# Output of a DFT surrogate for real and hypothetical materials

ML-DFT-r2SCAN run on amorphous W59Ni25In16 (remark: a learned potential made the glass) finished: density = 15.05 g/cm³
ML-r2SCAN+rVV10 run on glassy MgO-Ta2O5-Nb2O5 (molar ratio 68.4:28.9:2.6) (remark: a learned potential made the glass) finished: density = 6.16 g/cm³